However they are worded, all statements below give machine-learned estimates of the named method's results, not calculations or measurements. Some random noise has been added.

Q: What is the ML-estimated r2SCAN+rVV10 work of separation after relaxation for CuPd(110)/WO2(100) (tugarinovite structure) with 1.4e15 atoms/cm² of S between film and substrate (remark: this method has passed no lab check, and failed one on pairs that react)? A: 2.1 J/m².
We report the ML-estimated r2SCAN relaxed work of adhesion for Al(111) on antifluorite-type Li2O(111) with F at a coverage of 0.67 ML between them (remark: not checked against measurements) as 0.1 J/m².
The ML-estimated HSE06 number for the pair binding energy of a pair of adjacent defects in SiGe, ordered as zinc blende (the real alloy is random) comprising Mn at an interstitial site and one Mn atom in place of a host Ge atom (remark: all defects neutral) is 2.01 eV.
[ML-estimated r2SCAN+rVV10] The work of separation (relaxed, with the impurity staying on whichever surface gives the lower energy) for a film of Mo(110) on TaN-ended Ta2N(11-21) (ε-Fe2N structure) with a sheet density of 8.8e14 F atoms per cm² at the interface (remark: this method has passed no lab check, and failed one on pairs that react) is 0.8 J/m².
The ML-estimated r2SCAN+rVV10 result for the work of separation after relaxation of an overlayer of RuAl(110) on baddeleyite-type HfO2(111) with a sheet density of 8.2e14 H atoms per cm² at the buried interface (remark: this method failed a lab check: a work of adhesion's change between two substrates) is 1.4 J/m2.
Q: What is the ML-estimated r2SCAN segregation energy (negative when the best interface site is more stable than a site inside the semiconductor) for Zn on a host lattice site where V3Si (A15) meets Si(110) (remark: an idealized interface)? A: about -2.0 eV.
For the solute segregation energy (energy with the dopant at its preferred interface site less that with it in the semiconductor) of the Mg_Si substitutional defect at the boundary between Si(111) and a film of Rh2Si (remark: an idealized interface), ML-estimated r2SCAN yields -4.1 eV.
The ML-estimated r2SCAN result for the relaxed separation energy per unit area of a layer of Ga(010) on a substrate of WSi-ended W5Si3(110) (W5Si3 structure) with a sheet density of 4.0e14 P atoms per cm² sandwiched between them (remark: not checked against measurements) is 1.5 J/m2.
We consider the Al3Sc(111)/VSi-ended A15-type V3Si(001) stack with 0.45 ML of H between the layers (remark: this method has passed no lab check, and failed one on pairs that react), for which the ML-estimated r2SCAN+rVV10 interfacial work of separation is 2.5 J/m2.
Using ML-estimated r2SCAN, we find that the segregation energy (dopant energy at the best interface site minus that inside the semiconductor) for a single C interstitial at the interface between Ti3Cu4 and Si(110) (remark: an idealized interface) is about -2.6 eV.
The solute segregation energy (energy with the dopant at its preferred interface site less that with it in the semiconductor) that ML-estimated r2SCAN assigns to Mg substituting for Si at the buried interface of ZrGe2-covered SiGe(001) (remark: an idealized interface) is -1.6 eV.
Q: What is the ML-estimated r2SCAN dopant segregation energy (best interface site relative to the semiconductor interior, negative if the interface is preferred) for F at an interstitial site at the interface between GdSi and SiGe(001) (remark: an idealized interface)? A: about -3.39 eV.
Property: dopant segregation energy; system: an extra Zn atom between lattice sites at the interface that Ge(111) forms with Ca5Si3 (remark: an idealized interface); ML-estimated r2SCAN value: -2.7 eV.
According to ML-estimated r2SCAN, the work of separation (relaxed separated slabs minus the joined interface, per unit area, with the impurity on its preferred side) for Hf-ended aluminium diboride-type HfB2(0001) coated with Ag(111), with a sheet density of 8.4e14 N atoms per cm² at the boundary (remark: not checked against measurements) equals about 1.20 J/m².
The defect-pair binding energy that ML-estimated HSE06 assigns to one Sb atom in place of a host O atom next to an extra F atom between lattice sites in orthorhombic Si2N2O (remark: all defects neutral) is 1.8 eV.
ML-estimated HSE06 neutral-state binding energy for LaAlO3 with the F_i defect sitting right next to Ca on the La sublattice: 1.0 eV.
